Machine-learning estimates, not calculations

| crystal | space group | system | theory | remark | result |
|---|---|---|---|---|---|
| germanium | - | Ag on Ge's site next to B on Ge's site | ML-predicted HSE06 | shallow levels aren't counted | -1/-2 ionization level above the VBM 0.44 eV |
| diamond cubic Si | Fd-3m | N on Si's site next to interstitial vanadium (V, which isn't a vacancy) | ML-predicted HSE06 | - | association energy for neutral pair from neutral constituents (positive means attraction) 2.32 eV |
| wurtzite GaN | P63mc | substitutional W on the Ga sublattice next to the Ga vacancy | ML-predicted HSE06 | shallow levels aren't counted | thermodynamic 0/-1 level above the valence band 2.6 eV |
| rutile TiO2 | P42/mnm | Se on O's site next to Te on O's site | ML-estimated HSE06 | shallow levels aren't counted | transition level for +2/0 relative to the VBM 1.58 eV |
| C | Fd-3m | vanadium (V, which isn't a vacancy) on C's site next to interstitial H | surrogate HSE06 | - | complex binding energy for vanadium(C)^+ + H(i)^+ → (vanadium(C)-H(i))^2+ (positive = bound) 0.09 eV |
| alpha-quartz SiO2 | P3221 | complex of an extra, interstitial H atom and a K atom at an interstitial site | ML-HSE06 | shallow levels aren't counted | ε(+2/0) referenced to the valence band edge 3.71 eV |
| 4H-SiC | - | interstitial C atom immediately neighbouring Ti at a site normally held by Si | ML-predicted HSE06 | shallow levels aren't counted | thermodynamic charge transition level (+2/+1) from the valence band 0.94 eV |
| monoclinic HfO2 | P21/c | 1NN complex of Mo on the Hf sublattice with substitutional Si on the Hf site | estimated HSE06 | - | binding energy (positive if they attract) (Mo_Hf(+2) + Si_Hf(+1) → Mo_Hf–Si_Hf(+3)) 0.21 eV |
| α-Al2O3 | R-3c | complex of the Al vacancy and a Cu atom at an interstitial site | estimated HSE06 | - | binding energy with pair and constituents neutral 11.5 eV |
| monoclinic Ga2O3 | - | F on O's site next to Re on Ga's site | ML-estimated HSE06 | - | equilibrium binding energy at mid-gap -0.93 eV |